None of the values below was calculated or measured; each is a machine-learned estimate of what the named method would yield. Some random noise has been added.

If ML-estimated r2SCAN+rVV10 is used for the Sn(100)/HfSi(210) (FeB structure) interface with sulfur at 1.17 monolayer coverage (remark: this method has passed no lab check, and failed one on pairs that react), the resulting work of separation (relaxed separated slabs minus the joined interface, per unit area, with the impurity on its preferred side) is 1.2 J m⁻².
For a system consisting of the Rh(001)/CaTiO₃(100) (orthorhombic perovskite structure) junction incorporating chlorine at a dose of 6.1e14 cm^-2 (remark: this method failed a lab check: a work of adhesion's change between two substrates), the ML-estimated r2SCAN+rVV10 relaxed work of separation (impurity left on the energetically preferred surface) is 0.6 J m⁻².
The ML-estimated HSE06 functional places the binding energy of the complex (energy cost of separating the pair) for neutral pair from neutral constituents for a nearest-neighbor H_Ge–Ni_i pair in zinc-blende SiGe (chemically ordered alloy) at about 3.15 eV.
For the relaxed interfacial work of separation of Ir(111) in contact with Na₂O(111) (antifluorite structure) across an interface containing 5.8e14 phosphorus atoms per square centimetre (remark: this method failed a lab check: a work of adhesion's change between two substrates), ML-estimated r2SCAN+rVV10 yields 0.5 J m⁻².
